Q: What does ML-r2SCAN+D4 give for SnIn2Te in P-4m2?
A: The estimated band gap E_g is 0.0 eV.

Task: estimate the ML-DFT (r2SCAN) result for Nb2Ba4O9 in P-3m1 (at 300 K).
Answer: k_L (no isotope scattering) 1.3 W/mK

Q: What does ML-r2SCAN with HSE06's shift give for amorphous Hf39Zr37Si24 oxide (remark: a learned potential made the glass; this method failed a lab check)?
A: The estimated Tauc gap is 5.4 eV.

Task: estimate the ML-r2SCAN+rVV10 result for amorphous SiAlOxNy (Si:Al = 60:40, O:N = 35:65) (remark: a learned potential made the glass).
Answer: density ρ 3.0 g/cm^3

Task: estimate the ML-RPBE result for the (110) surface plane of Ti20S19 in P1.
Answer: DFT (RPBE) adsorption energy for H* -1.0 eV

Task: estimate the ML-DFT (r2SCAN) result for Mg4CaNaBa3F17 in Cm (at 300 K).
Answer: k_L (no isotope scattering) 1.3 W/mK

Task: estimate the ML-r2SCAN+rVV10 result for the (0001) surface plane of ScMg2S3 in P6_3/mmc.
Answer: surface energy γ 1.1 J/m²

Q: What does ML-DFT (r2SCAN) give for Sb at infinite dilution in gold (Au) in Fm-3m?
A: The solution energy relative to the elemental solute is 0.6 eV.

Q: What does ML-DD-RSH-CAM give for W on Nb's site in MgNb2O6 in Pbcn (remark: further charges may be stable)?
A: The (+/0) level relative to the valence band maximum is 4.5 eV.

Q: What does ML-r2SCAN with HSE06 band edges give for a Cl-for-O substitution in Zr3La4O12 in P1 (remark: further charges may be stable)?
A: The (0/-) level relative to the valence band maximum is 4.7 eV.

Q: What does ML-r2SCAN+rVV10 give for Td-TaIrTe4(001) grown on rhombohedral Sr3P2O8(0001) (remark: this method failed a lab check)?
A: The ideal work of separation is 0.3 J/m².

Q: What does ML-r2SCAN+rVV10 with HSE06 band edges give for TiAl(101) bonded to Si3N4(10−10) (β-silicon nitride type)?
A: The φ_Bn is 3.1 eV.